ML estimates for known or invented materials (not calculations):

Q: What does ML-r²SCAN give for the (11-20) surface of CuS in P63/mmc?
A: The surface energy is 0.4 J/m².

Q: What does an ML model of a dielectric-dependent hybrid with spin–orbit coupling give for a β-Ga$_{1.75}$In$_{0.25}$O$_{3}$/β-Al$_{0.25}$In$_{0.25}$Ga$_{1.5}$O$_{3}$ heterostructure, (001) orientation, at the in-plane lattice constant of β-Al$_{0.75}$Ga$_{1.25}$O$_{3}$ (remark: this method failed a lab check)?
A: The valence-band offset (β-In$_{0.25}$Ga$_{1.75}$O$_{3}$ minus β-Al$_{0.25}$In$_{0.25}$Ga$_{1.5}$O$_{3}$) is 0.0 eV.

Task: estimate the ML-r²SCAN result for trigonal LaSc$_{2}$Nd$_{2}$Te in P3m1, no. 156.
Answer: ρ(300 K) 131 μΩ cm

Task: estimate the ML-r2SCAN with HSE06's shift result for glassy Sb$_{17}$Ge$_{8}$Te$_{75}$ (remark: a learned potential made the glass; this method failed a lab check).
Answer: estimated E$_{Tauc}$ 0.5 eV

Q: What does ML-r2SCAN+rVV10 give for Ir(111) on NbO(110) (remark: this method failed a lab check)?
A: The work of separation W$_{sep}$ is 4.0 J/m².

Task: estimate the ML-r²SCAN result for a crystalline TaSiC$_{2}$/Al$_{2}$O$_{3}$ gate stack (remark: a learned potential made the glass).
Answer: work of separation W$_{sep}$ without relaxation 1.3 J/m²

Q: What does ML-r²SCAN give for a (010)-oriented monoclinic Hf$_{2}$Co$_{2}$Rh$_{5}$Se$_{12}$ surface in C2/m, no. 12?
A: The E$_{vac}$ − E$_{F}$ is 5.1 eV.

Task: estimate the ML-r²SCAN result for a dilute Pd impurity in fcc Cu.
Answer: heat of solution ΔH$_{sol}$ from the pure element -0.3 eV

Q: What does ML-r2SCAN+rVV10 give for tetragonal Ca$_{2}$ZnN$_{2}$(001) covered by B1 NaI(100) (remark: this method failed a lab check)?
A: The work of separation W$_{sep}$ is 0.4 J/m².

Q: What does ML-DD-RSH-CAM give for Li on Ca's site in CaGa2Si2O8 in Cmcm (remark: further charges may be stable)?
A: The trap level E$_{t}$ − E$_{v}$ (−/0) is 2.7 eV.

Task: estimate the ML model of a dielectric-dependent hybrid with spin–orbit coupling result for β-In0.25Ga1.75O3/β-In0.5Ga1.5O3 on β-AlGaO3(010) (remark: this method failed a lab check).
Answer: valence-band offset (β-In$_{0.25}$Ga$_{1.75}$O$_{3}$ minus β-In$_{0.5}$Ga$_{1.5}$O$_{3}$) -0.1 eV

Task: estimate the ML-r²SCAN result for monoclinic Li$_{2}$Si$_{2}$O$_{5}$ in Cm, no. 8.
Answer: modulus of rigidity 39 GPa

Task: estimate the ML-r2SCAN+rVV10 result for cubic AlAs(110) covered by fcc Au(111) (remark: this method failed a lab check).
Answer: work of separation W$_{sep}$ 1.3 J/m²

Task: estimate the ML-r²SCAN result for cubic In$_{2}$O(TeO$_{3}$)$_{2}$ in P-43m, no. 215 (evaluated at temperature T = 300 K).
Answer: lattice thermal conductivity κ$_{pure}$ of isotopically pure material 1.6 W m-1 K-1

Task: estimate the ML model of the study of adsorption in HSE06 (starting from r2SCAN's structures) result for the (21-30) surface of HfTe2 in P63mc.
Answer: HSE06 adsorption energy of OH -0.5 eV

Q: What does ML-r²SCAN give for a (310)-oriented tetragonal Rh$_{5}$In$_{4}$O surface in P4/mmm, no. 123?
A: The E$_{vac}$ − E$_{F}$ is 4.5 eV.

Task: estimate the ML-r²SCAN result for rhombohedral BaSc$_{6}$Ag$_{8}$Sb$_{4}$As$_{4}$ in R-3m, no. 166.
Answer: ρ(300 K) 51 μΩ cm

Q: What does ML-r2SCAN+rVV10 give for the NiBr$_{2}$ bilayer (remark: this method failed a lab check)?
A: The ideal work of separation is 0.22 J/m².

Task: estimate the ML-r2SCAN+rVV10 result for a (10-1)-oriented monoclinic Ba$_{6}$TeS$_{4}$O surface in P2, no. 3.
Answer: surface energy 0.5 J/m²

Q: What does ML-r2SCAN with HSE06 band edges give for the Ho/c-BN(110) metal-semiconductor junction (remark: this method failed a lab check; 4f levels left out)?
A: The n-type Schottky barrier height is 3.0 eV.

Q: What does ML-r²SCAN give for WRh3 in Pmmn?
A: The plasma energy is 4.2 eV.

Task: estimate the ML-r2SCAN+U result for cubic Mn$_{3}$V$_{2}$Si$_{3}$O$_{12}$ in Ia-3d, no. 230.
Answer: effective mass of a hole (m*$_{h}$) 9 m0

Q: What does ML-r2SCAN+rVV10 give for orthorhombic Rb$_{2}$S$_{3}$(110) covered by cubic Cu$_{3}$TaS$_{4}$(100) (remark: this method failed a lab check)?
A: The work of separation W$_{sep}$ is 0.7 J/m².

Task: estimate the ML-r²SCAN result for orthorhombic Zn$_{3}$In$_{2}$Ga$_{9}$ in Immm, no. 71.
Answer: ΔE$_{f}$ 0.1 eV/atom

Task: estimate the ML-RPBE result for a (151)-oriented orthorhombic ZrCu$_{2}$Ge$_{2}$ surface in Cmcm, no. 63.
Answer: RPBE-calculated adsorption energy E$_{ads}$ for CO -1.0 eV

Task: estimate the ML-r²SCAN result for Ca8Y4Mg5Pd9 in C2/m.
Answer: estimated energy gap 0.0 eV

Q: What does ML-HSE06 give for a (001)-oriented monoclinic Pa(OH)$_{5}$·H$_{2}$O surface in Cm, no. 8 (from the bulk band edges)?
A: The ionization energy is 7.0 eV.

Q: What does ML-r2SCAN and HSE06 give for monoclinic BaMnN$_{2}$S in C2/m, no. 12?
A: The total (electronic + ionic) dielectric constant is 11.

Q: What does an ML model of a learned potential give for glassy 25Al$_{2}$O$_{3}$–50SiO$_{2}$–25MgO (mol%)?
A: The ρ is 2.6 g/cm^3.

Q: What does ML-r²SCAN give for rhombohedral Rb$_{2}$Pb(SeO$_{3}$)$_{2}$ in R-3m, no. 166?
A: The total (electronic + ionic) dielectric constant is 15.

Task: estimate the ML-HSE06 result for rhombohedral Ba$_{3}$La$_{3}$MgTe$_{8}$ in R-3m, no. 166.
Answer: estimated energy gap 0.0 eV

Task: estimate the ML-r²SCAN result for Sc2PdSe in Cmcm.
Answer: plasma energy 3.3 eV